These calculated values have been blurred a little, so none is exact

{"formula": "monoclinic ZrO2", "case": "1NN complex of C occupying one O site with a single C atom replacing O", "xc": "approximate HSE06", "remark": "a level of C_O–C_O may be missing", "energy released by the reaction C_O(-2) + C_O(0) → C_O–C_O(-2) [eV]": 2.42}
{"formula": "2H-WS2", "sg": "P63/mmc", "case": "substitutional Cl on the S sublattice", "xc": "approximate HSE06", "position of the +1/0 level above the VBM [eV]": 1.48}
{"formula": "m-HfO2", "case": "nearest-neighbor pair of Nb substituting for Hf and Al in place of one Hf atom", "xc": "approximate HSE06", "binding energy (positive if they attract) (between neutral defects) [eV]": 3.54}
{"formula": "4H-SiC", "case": "F substituting for C paired with a P atom occupying a Si site", "xc": "approximate HSE06", "binding energy for all-neutral constituents [eV]": 1.49}
{"formula": "α-Al2O3", "sg": "R-3c", "case": "F on O's site next to a vacancy of O", "xc": "approximate HSE06", "remark": "F_O–v_O(-2) has rearranged away from the named sites", "CBM-referenced depth of ε(-1/-2) [eV]": 0.25}
{"formula": "Hf0.5Zr0.5O2 in hafnia's polar orthorhombic form, with Hf and Zr in alternate (001) planes", "case": "Mg on Hf's site next to a vacancy of O", "xc": "approximate HSE06", "binding energy (attraction positive) for Mg_Hf(-2) + v_O(-2) → Mg_Hf–v_O(-4) [eV]": -0.97}
{"formula": "zinc-blende GaP", "sg": "F-43m", "case": "Si at a site normally held by Ga and the P vacancy side by side", "xc": "approximate HSE06", "remark": "Si_Ga–v_P can rearrange into a lower defect", "depth of the +2/0 level below the CBM [eV]": 0.78}
{"formula": "tetragonal SrTiO3", "case": "Al_Ti-V_O complex", "xc": "approximate HSE06", "remark": "sensitive to the host's soft mode; the perfect host can distort, which the reference lacks", "transition level above valence band (+2/+1) [eV]": 0.56}
{"formula": "quartz (SiO2)", "sg": "P3221", "case": "Al_Si-Al_Si complex", "xc": "approximate HSE06", "charge transition level (0/-1) below the conduction band minimum [eV]": 6.98}
{"formula": "Ti", "sg": "P63/mmc", "case": "Pt_Ti + V_Ti complex, hcp", "xc": "approximate r2SCAN", "energy barrier for diffusion (excluding formation) (within the (0 0 1) plane) [eV]": 0.84}
{"formula": "hexagonal GaN", "case": "Li-on-Ga substitution directly beside Ca on the Ga sublattice", "xc": "approximate HSE06", "remark": "the host may rearrange around Ca_Ga–Li_Ga(0)", "0/-2 thermodynamic level (from VBM) [eV]": 1.43}
{"formula": "diamond-cubic Ge", "case": "complex of a Ge vacancy and the Ge vacancy", "xc": "approximate HSE06", "remark": "v_Ge–v_Ge(0) may not be converged", "binding energy evaluated at the valence band's top [eV]": 1.79}